Learned estimates of DFT results for known or invented materials (not simulated directly)

Formula, Symmetry, System, Method, Remark, Result
MoS4W, #187, Zn substitutional on Mo, ML-HSE06, further charges may be stable, transition level above valence band (0/-1) 0.39 eV
AuPd31Se32, #71, (112) face, ML-r2SCAN, -, surface energy 0.77 J/m2
BaSi5O11, I4/mmm, -, ML-HSE06, -, electronic permittivity 2.60
AsSbSnZn, #9, Si substitutional on As, ML-r²SCAN+rVV10 with HSE06 band edges, further charges may be stable, transition level above valence band (+1/0) 0.01 eV
SrCuTiSe3, Cmcm, -, ML-r²SCANh, -, predicted band gap 1.03 eV
O6P2Ru, #15, -, ML-r2SCAN, -, predicted band gap 1.81 eV
HMg2O8P2Rb, #2, I substitutional on O, ML-r²SCAN with HSE06 band edges, further charges may be stable, transition level above valence band (0/-1) 4.29 eV
a-Ge26As36Te29Se9 (at.%), -, -, ML-r²SCAN+D3, a learned potential made the glass, formation energy 0.06 eV/atom